Surrogate-model predictions

compound  functional  remark  ideal work of separation (W_sep) [J/m2]
film of Cu3PSe4(010) (Pmn21) on SrUO4(01-12) (R-3m)  surrogate r2SCAN+rVV10  -  0.72
film of YNi2(110) (Fd-3m) on FeP2(010) (Pnnm)  surrogate r2SCAN+rVV10  this method failed a lab check: work of separation  3.46
film of Ti2AlN(0001) (P63/mmc) on Tl(10-10) (P63/mmc)  surrogate r2SCAN+rVV10  -  2.39
film of YbIn(100) (Pm-3m) on SrSn(010) (Cmcm)  surrogate r2SCAN+rVV10  -  1.19